compound, symmetry, theory, daylight through a 10 nm film [%]
Ti2Ru2Zn, P4/mbm, ML-DFT-r2SCAN, 13.4